# Machine-learning estimates for possibly hypothetical materials

Formula; Symmetry; Case; Method; Remark; Result
a-Se₅₀In₄₄Ag₆; -; -; ML-r²SCAN with HSE06's shift; "a learned potential made the glass; this method failed a lab check"; predicted Tauc bandgap Eg 0.85 eV
InClO₄; Cmcm, orthorhombic; T = 300 K; ML-r2SCAN meta-GGA; -; kL (no isotope scattering) 2.15 W m-1 K-1